Surrogate-model predictions

Calculations on rhombohedral LaCuO3 (01-12) deposited on hexagonal AuSn (10-10) with ML-estimated r2SCAN+rVV10 yield an ideal work of separation (W_sep) of 2.6 J m-2.
With ML-estimated r2SCAN+rVV10, we obtain for P4132 Mo3Al2C(100) on Fm-3m NdSb(100) an ideal work of separation (W_sep) of 2.1 J m-2.
With ML-estimated r2SCAN+rVV10, we obtain for cubic LaPt2 (100) deposited on tetragonal Ba4Sb2O (001) (remark: this method failed a lab check: work of separation) an ideal work of separation (W_sep) of 1.5 J m-2.
With ML-estimated r2SCAN+rVV10, we obtain for hexagonal NbN (10-12) deposited on orthorhombic Zn2SnO4 (010) [spinel (110)] (remark: this method failed a lab check: work of separation) an ideal work of separation (W_sep) of 4.2 J m-2.
Calculations on Fm-3m Rb2O(111) on Fm-3m Li2O(111) with ML-estimated r2SCAN+rVV10 yield an ideal work of separation (W_sep) of 0.2 J m-2.
Calculations on Cmcm HfGe2(010) on Cmcm La3TaO7(001) with ML-estimated r2SCAN+rVV10 (remark: this method failed a lab check: work of separation) yield an ideal work of separation (W_sep) of 2.1 J m-2.
Calculations on Fm-3m TiN(100) on R-3m Ge4As2Te7(0001) with ML-estimated r2SCAN+rVV10 (remark: this method failed a lab check: work of separation) yield an ideal work of separation (W_sep) of 0.7 J m-2.
Calculations on cation-ordered rock-salt Li3NbO4 (100) deposited on orthorhombic SiSe2 (010) with ML-estimated r2SCAN+rVV10 yield an ideal work of separation (W_sep) of 0.3 J m-2.
With ML-estimated r2SCAN+rVV10, we obtain for trigonal Ta2C (01-11) deposited on cubic ZnS (100) (remark: this method failed a lab check: work of separation) an ideal work of separation (W_sep) of 2.2 J m-2.
With ML-estimated r2SCAN+rVV10, we obtain for CsCl-type NdHg (111) deposited on 4H SiC (0001)B (remark: this method failed a lab check: work of separation) an ideal work of separation (W_sep) of 3.5 J m-2.
With ML-estimated r2SCAN+rVV10, we obtain for half-Heusler YPtSb (110) deposited on orthorhombic Ag3PS4 (100) an ideal work of separation (W_sep) of 1.4 J m-2.
With ML-estimated r2SCAN+rVV10, we obtain for tetragonal ZnF2 (100) deposited on cubic CaTe (100) an ideal work of separation (W_sep) of 0.6 J m-2.
Calculations on bcc Nb (100) deposited on tetragonal Ba3In2O6 (001) with ML-estimated r2SCAN+rVV10 (remark: this method failed a lab check: work of separation) yield an ideal work of separation (W_sep) of 2 J m-2.
Calculations on cubic InSb (110) deposited on rhombohedral SrNiF6 (10-10) with ML-estimated r2SCAN+rVV10 yield an ideal work of separation (W_sep) of 1.4 J m-2.
Calculations on tetragonal NbAs (001) deposited on tetragonal Ba2HfS4 (001) with ML-estimated r2SCAN+rVV10 (remark: this method failed a lab check: work of separation) yield an ideal work of separation (W_sep) of 1.6 J m-2.
With ML-estimated r2SCAN+rVV10, we obtain for Fm-3m Ni(111) on P-3m1 La2O2S(01-11) (remark: this method failed a lab check: work of separation) an ideal work of separation (W_sep) of 1.3 J m-2.
With ML-estimated r2SCAN+rVV10, we obtain for monoclinic ZrTe3 (10-1) deposited on rhombohedral TlBiS2 (0001) (remark: this method failed a lab check: work of separation) an ideal work of separation (W_sep) of 0.3 J m-2.
Calculations on orthorhombic Pt2Ge3 (100) deposited on AlB2-type YSi2 (11-20) with ML-estimated r2SCAN+rVV10 yield an ideal work of separation (W_sep) of 2.3 J m-2.
With ML-estimated r2SCAN+rVV10, we obtain for hexagonal Ru (0001) deposited on hexagonal CdS (10-10) (remark: this method failed a lab check: work of separation) an ideal work of separation (W_sep) of 1.8 J m-2.
Calculations on tetragonal Cu2ZnSnSe4 (100) deposited on rhombohedral LiCoO2 (10-14) with ML-estimated r2SCAN+rVV10 yield an ideal work of separation (W_sep) of 0.4 J m-2.
With ML-estimated r2SCAN+rVV10, we obtain for Pm-3n V3Sn(111) on P63/mmc CaIn2P2(0001) (remark: this method failed a lab check: work of separation) an ideal work of separation (W_sep) of 3 J m-2.
Calculations on cubic Ca (111) deposited on hexagonal PbI2 (0001) with ML-estimated r2SCAN+rVV10 (remark: this method failed a lab check: work of separation) yield an ideal work of separation (W_sep) of 1 J m-2.
Calculations on tetragonal Nb4O5 (100) deposited on hexagonal C (0001) with ML-estimated r2SCAN+rVV10 yield an ideal work of separation (W_sep) of 0.6 J m-2.
With ML-estimated r2SCAN+rVV10, we obtain for trigonal BiPO4 (10-10) deposited on zircon-type TbVO4 (100) an ideal work of separation (W_sep) of 1 J m-2.